Estimates, from a fitted model

Columns: ML-estimated forbidden gap [eV]; ML-estimated bulk modulus [GPa]
CuTe₃P (No. 136), 0.79 22.7
GaAs₀.₇₂Bi₀.₂₈, 0.43 70
SrLi₂GeSe₄, 2.54 35.9
SrPt3O6, 0.68 190
CaAg₂SnS₄, 1.74 42.2
HgCd₆N₅H₅O₂, 1.80 61
Mg₃.₆₈Hg₀.₃₂Te₃Se, 2.49 41.5
Fe₁.₁Si₁.₉O₄ (No. 227), 3.19 184
TbAsS₄, 2.34 45.1
Ba₂GdPO₆, 5.72 123
TbTlS2, 1.98 48.2
Bi0.2Ga1.8HgSe4, 1.81 38.5
Ba₀.₉₈Sr₀.₀₂Y₂Se₄, 2.27 55
B₅PbIO₁₁, 3.79 43.1
K₂NaYbI₆, 2.42 13.4
Mg2Nd2Se3Te2, 1.94 45.7
Y₃WO₆Cl₃ (No. 176), 3.71 114
RbSb(PSe₃)₂, 2.12 18.6
SnZr₀.₁Ti₀.₉Se₃, 0.66 31.2
Bi3.92B0.08PdSe4O12, 2.16 47.1
K₁₀Cd₄Ge₄S₁₇, 3.08 24.6
In₂La₃N₅, 1.71 118
Sc₀.₅Ga₀.₅S, 1.36 51
Al₀.₇₈B₀.₂₂N, 5.95 221